Values estimated by a neural network for known or invented materials (not first-principles results).

When the (11-20) face of Ru$_{3}$Sc$_{2}$Zr [#164] is calculated with ML-r²SCAN, the work function is 4.1 eV. We ran ML-r²SCAN on the (111) face of Ga$_{2}$IrMg$_{2}$Sc [#115] and found that its work function is 3.7 eV. When the (041) face of CTe$_{3}$Y$_{4}$ [#65] is calculated with ML-r²SCAN, the work function is 3.2 eV. We ran ML-r²SCAN on the (0001) face of Ge$_{3}$NbTi$_{4}$ [#162] and found that its work function is 3.4 eV. We ran ML-r²SCAN on the (11-22) face of Pd$_{3}$Pt$_{2}$ [#194] and found that its work function is 5.2 eV. We ran ML-r²SCAN on the (010) face of Ge$_{3}$InSc$_{10}$Si$_{2}$ [#44] and found that its work function is 3.4 eV. We ran ML-r²SCAN on the (10-11) face of B$_{2}$Co$_{13}$Pr$_{3}$ [#191] and found that its work function is 3.5 eV. When the (101) face of CaMnPd$_{2}$ [#123] is calculated with ML-r²SCAN, the work function is 3.3 eV. We ran ML-r²SCAN+D4 on the (100) face of KNi$_{2}$S$_{3}$SeTa$_{4}$ [#25] and found that its work function is 2.7 eV. We ran ML-r²SCAN on the (201) face of C$_{8}$Mo$_{2}$PtZr$_{6}$ [#47] and found that its work function is 3.6 eV. We ran ML-r²SCAN on the (001) face of AlPt$_{2}$ [#62] and found that its work function is 4.9 eV. We ran ML-r²SCAN on the (100) surface of Sc6Al2Zn [Fm-3m] and found that its work function is 3.4 eV. When the (21-31) surface of Ti3Rh2Ga3 [P-62m] is calculated with ML-r²SCAN, the work function is 4.3 eV. When the (103) face of C$_{2}$MgSc$_{2}$ [#70] is calculated with ML-r²SCAN, the work function is 3.4 eV. When the (110) face of IrOY$_{3}$ [#63] is calculated with ML-r²SCAN+rVV10, the work function is 3.1 eV. We ran ML-r²SCAN on the (401) surface of Nb6Pt7 [C222] and found that its work function is 4.5 eV.